Approximate values: calculated results with some random noise added.

For reference, the approximate HSE06 binding energy (positive if they attract) (Fermi level at the conduction band's bottom) for a pair made of a N substitutional on O and a Ti substitutional on Hf in hafnon (hafnium silicate) is about -1.18 eV.
[approximate r2SCAN] The transition level above valence band (-1/-2) for a pair made of a Cl substitutional on O and a Zn substitutional on Cu in cuprite cuprous oxide (remark: the host may rearrange around Cl_O–Zn_Cu(-1); the host may rearrange around Cl_O–Zn_Cu(-2)) is 1.59 eV.
For In0.9375Al0.0625As0.5625P0.4375/In0.4375Ga0.5625As0.8125P0.1875 on InP(001), the hole barrier from the first layer into the second at the approximate HSE06+SOC level of theory is 0.0 eV.
For Ag in Au at 600 K, approximate r2SCAN gives the segregation energy at the deepest site as -0.2 eV.
The approximate r2SCAN functional places the migration barrier (within the (0 0 1) plane) for O-vacancy-assisted migration of O-site S in germanium dioxide (No. 136, rutile, +2 charge state) at 1.97 eV.
Method: approximate HSE06; property: binding energy (positive if they attract) (between neutral defects); structure: a pair made of a Ga-on-As antisite and a Mg substitutional on Ga in gallium arsenide; value: about 0.42 eV.
Result for Pt migration by the interstitial mechanism in In2O3 (Ia-3, bixbyite, charge +2) (remark: r2SCAN's barrier changed by +0.32 eV from the smaller supercell to the larger, so it may not be converged in the cell's size), approximate HSE06 level, migration barrier (in all three dimensions): about 1.16 eV.
Approximate r2SCAN puts the top of the highest hop in which the guest moves for Ta-vacancy-assisted migration of Ta-site Ga in tantalum carbide (No. 225, rock-salt) (remark: The lowest form has the vacancy as far from the guest as the definition allows, so they may repel, and be kept together only by the definition) at 1.1 eV.
Note that the approximate r2SCAN (VASP, relaxed, k points: 4, spin orbit: False) shift of the electron barrier for Sn for Si in plane 4 (site 2, with 4 Si as neighbours) at a contact of amorphous Ti0.33(Si,Ge)0.67 on Si0.5Ge0.5, sample 3 is 0.06 eV.
With approximate HSE06, the metastable transition level below conduction band (+4/+3) for N on O's site in cubic Y2O3 (Ia-3) is 4.39 eV.
Checked the approximate HSE06+SOC hole barrier from the first layer into the second for the junction between Al0.4375Ga0.5625As0.4375Sb0.5625 and In0.5625Al0.125Ga0.3125As grown on InP(001) and got about 0.35 eV.
In the approximate r2SCAN+rVV10 with HSE06 band edges description of a film of tetragonal HfO2(100) on hexagonal Mg3BN3(10-10), the valence offset (film less substrate) is about -1.3 eV.
In approximate HSE06, the metastable transition level above valence band (+6/+5) associated with a pair made of an Al substitutional on Si and a N substitutional on O in zirconium silicate (No. 141) (remark: Al_Si–N_O(+6) has rearranged away from the named sites; Al_Si–N_O(+6) may not be converged) is about 1.76 eV.
For reference, the approximate r2SCAN with HSE06 band edges hole barrier for the CaAl2–AlN(0001) interface (remark: this method failed its lab check) is 3.8 eV.
Result for the Sn-for-Ga or Sn-for-In substitution at the heterointerface of In0.25Ga0.75N on (0001)-oriented GaN (2.85×10¹⁴ per cm²), approximate HSE06 level, partition energy (inside In0.25Ga0.75N less inside GaN): -0.22 eV.
